Estimates, from a fitted model

compound | ML-estimated in-plane lattice constant [nm]
Lu-Rh compound LuRh₈ (No. 139): 0.681
Zr-Rh-Zn compound Zr₆Rh₇Zn₁₆ (No. 225): 0.824
Sc0.8V0.2P0.81O0.16 (Fm-3m): 0.724
lanthanum palladium phosphide LaPdP (No. 194): 0.4210
Al3Co2CrO8 (R-3m): 0.707
Ti-Al compound Ti₄Al₃ (No. 191): 0.5695
ClTc₂ (No. 139): 0.3528
Sc-Ti compound ScTi (No. 229): 0.3097
PbBi₁.₆₄Sb₀.₃₆Te₄ (No. 166): 0.4383
GdNi4Cu3O12 (Pn-3): 0.792
dysprosium antimonide Dy₆Sb₂₃ (No. 225): 0.690
RuNiSb5.96As0.04 (Im-3): 0.974
Ge₈Pb₅ (No. 217): 0.690
calcium scandium chromium oxide Ca₃ScCrO₆ (No. 167): 0.796
GeFeMnPt (No. 216): 0.6236
ScHfAsO (P4/nmm): 0.3591
cobalt iron nitride Co₀.₅₅Fe₃.₄₅N (No. 221): 0.3985
Ti-Ga-Ir compound TiGaIr (No. 194): 0.4902
P₆Pb₈OF₃₂ (No. 148): 0.957
thallium copper iron selenide TlCu₁.₇₁Fe₀.₂₉Se₂ (No. 139): 0.4196
BiTeF (No. 186): 0.4106
yttrium indium nitride Y₃InN (No. 221): 0.4778
SrSn(GeO₃)₃ (No. 188): 0.749
DyRh3C (Pm-3m): 0.4067